- largely disordered LuPt on amorphous HfSiO4 with 2 O/nm² between them: ML-r2SCAN (remark: a learned potential made the glass) unrelaxed work of separation 2.8 J m-2
- AuMg deposited on a-HfO2: ML-r2SCAN (remark: a learned potential made the glass) unrelaxed work of separation 2.0 J m-2
- crystalline PtTc deposited on a-Al2O3: ML-r2SCAN (remark: a learned potential made the glass) unrelaxed work of separation 1.7 J m-2
- crystalline ZrC deposited on a-Al2O3, interfacial oxygen 2 nm⁻²: ML-r2SCAN (remark: a learned potential made the glass) unrelaxed work of separation 3.2 J m-2
- crystalline MoNb deposited on a-HfO2: ML-r2SCAN (remark: a learned potential made the glass) unrelaxed work of separation 2.6 J m-2
- crystalline TaN on amorphous ZrO2 with 4.5 O/nm² between them: ML-r2SCAN (remark: a learned potential made the glass) unrelaxed work of separation 3.6 J m-2
- crystalline NiPt deposited on a-HfO2: ML-r2SCAN (remark: a learned potential made the glass) unrelaxed work of separation 1.4 J m-2
- Mo3Ru deposited on a-SiO2: ML-r2SCAN (remark: a learned potential made the glass) unrelaxed work of separation 1.6 J m-2